ML-r²SCAN shifted to the HSE06 gap gives NaLa2OsO6 (P2_1/c) an E_onset (direct absorption, α = 10/μm) of 3.15 eV.

ML-r²SCAN shifted to the HSE06 gap+SOC predicts that ordered Cd0.75Mg0.25Te (I-42m) has an E_onset (direct absorption, α = 10/μm) of 3.03 eV.

ML-r²SCAN shifted to the HSE06 gap gives Mg12Te9Se2S (C2/m) an E_onset (direct absorption, α = 10/μm) of 3.65 eV.

ML-r²SCAN+rVV10 shifted to the HSE06 gap predicts that RbLiPuBr6 (P312) has an E_onset (direct absorption, α = 10/μm) of 2.83 eV.

ML-r²SCAN shifted to the HSE06 gap gives Tl15As2P3S20 (P21) an E_onset (direct absorption, α = 10/μm) of 2.97 eV.

ML-r²SCAN+rVV10 shifted to the HSE06 gap predicts that SrCaSiSe9S5 (P2_1/m) has an E_onset (direct absorption, α = 10/μm) of 2.69 eV.

ML-r²SCAN+U shifted to the HSE06 gap predicts that Ca2YWO6 (C2/m) has an E_onset (direct absorption, α = 10/μm) of 3.63 eV.

ML-r²SCAN shifted to the HSE06 gap+SOC predicts that Rb3Mg2USe6 (P-1) has an E_onset (direct absorption, α = 10/μm) of 3.02 eV.

ML-r²SCAN shifted to the HSE06 gap+SOC predicts that Rb6Ge6Sb4Te13Rh (P2_1) has an E_onset (direct absorption, α = 10/μm) of 1.65 eV.

ML-r²SCAN+rVV10 shifted to the HSE06 gap gives HfHSCl (R3m) an E_onset (direct absorption, α = 10/μm) of 3.69 eV.

ML-r²SCAN shifted to the HSE06 gap gives Cu2BeGeSe3Te (Cm) an E_onset (direct absorption, α = 10/μm) of 1.60 eV.

ML-r²SCAN+rVV10 shifted to the HSE06 gap predicts that Cs12K2TlCdI10Cl5 (Immm) has an E_onset (direct absorption, α = 10/μm) of 4.23 eV.